To the reader: each result here is what a machine-learned model estimates the named functional would give, not a calculation or measurement. Some random noise has been added.

The estimated DFT (r2SCAN) data give the relaxed work of separation for Ru(0001) deposited over N impurities at 1.0e15 cm⁻² on B-terminated aluminium diboride-structured NbB2(0001) (remark: not checked against measurements) as 2.0 J m-2.
With exchange and correlation described by estimated r²SCAN+rVV10, the relaxed separation energy per unit area for Sn(100) in contact with α-MoB-structured MoB(110) across an interface containing a sheet density of 8.9e14 N atoms per cm² (remark: this method has passed no lab check, and failed one on pairs that react) is 0.8 J m-2.
In this work, the work of separation (relaxed separated slabs minus the joined interface, per unit area, with the impurity on its preferred side) for δ-MoN-structured MoN(0001) covered first with an amount of O equivalent to 1/3 ML and then with Sn(100) (remark: not checked against measurements) at the estimated DFT (r2SCAN) level is about 1.1 J m-2.
As for a film of RuAl(110) on WC-terminated ζ-Fe2N-structured W2C(110) with an amount of N equivalent to 3/4 ML at the interface (remark: not checked against measurements), the interfacial work of separation with estimated DFT (r2SCAN) comes out at 1.8 J m-2.
The table lists the estimated DFT (r2SCAN) relaxed separation work for the Rh(001)/ZrO2(100) (polar orthorhombic hafnia type) stack with F at a dose of 1.1e15 cm^-2 between the layers (remark: not checked against measurements) as about 1.0 J m-2.
The estimated DFT (r2SCAN) prediction for the relaxed film-substrate work of separation of an interface holding O impurities at 9.8e14 cm⁻² between Sn(100) and MnP-structured PtSi(111) (remark: not checked against measurements) is about 0.3 J m-2.
Estimated r²SCAN+rVV10 predicts the work of separation after relaxation for a film of Cr(110) on orthorhombic perovskite-structured LaScO3(100) with 12.0 atoms of C per square nanometre at the interface (remark: this method failed a lab check: a work of adhesion's change between two substrates) to be about 1.0 J m-2.
Within the estimated DFT (r2SCAN) approximation, the relaxed work of separation for Rh(111)/monoclinic tungsten trioxide-structured WO3(010) with B at a coverage of 0.41 ML between film and substrate (remark: not checked against measurements) takes the value 1.11 J m-2.
Result for the Cu(111)/rock salt-structured CaO(001) stack with 12.5 F atoms per square nanometre between the layers (remark: this method failed a lab check: a work of adhesion's change between two substrates), estimated r²SCAN+rVV10 level, work of separation (relaxed separated slabs minus the joined interface, per unit area, with the impurity on its preferred side): 1.5 J m-2.
The estimated r²SCAN+rVV10 functional places the film-substrate work of separation (including relaxation, with the impurity remaining on the surface where it is more stable) for delafossite-structured PdCoO2(01-12) coated with Rh(001), with N at 4.6 atoms per nm² at the boundary (remark: this method has passed no lab check, and failed one on pairs that react) at 1.8 J m-2.
Applied to Re(0001) on wurtzite-structured AlN(11-20) with 0.31 ML of C where the two meet (remark: not checked against measurements), estimated DFT (r2SCAN) gives the separation energy per unit area (after relaxation, impurity kept on the side that minimizes the energy) as 2.2 J m-2.
For Al3Sc(111) in contact with Ti-terminated aluminium diboride-structured TiB2(0001) across an interface containing a sheet density of 1.2e15 B atoms per cm² (remark: this method has passed no lab check, and failed one on pairs that react), we find the estimated r²SCAN+rVV10 relaxed work of separation to be about 3.5 J m-2.
For a system consisting of the Pt(001)/Si3N4(0001) (β-silicon nitride type) interface after the addition of 4.7e14 O atoms per square centimetre (remark: not checked against measurements), the estimated DFT (r2SCAN) relaxed separation energy per unit area is 1.50 J m-2.
According to estimated DFT (r2SCAN), the relaxed work of adhesion for an overlayer of Sn(100) on B-terminated aluminium diboride-structured HfB2(0001) with 10.8 atoms of F per square nanometre at the buried interface (remark: not checked against measurements) equals about 0.45 J m-2.
The interfacial work of separation (both surfaces relaxed, impurity retained by the one that binds it more strongly) obtained with estimated DFT (r2SCAN) for the Zn(0001)/ζ-Fe2N-structured W2C(101) interface with 7.1e14 O atoms per square centimetre (remark: not checked against measurements) is about 0.6 J m-2.
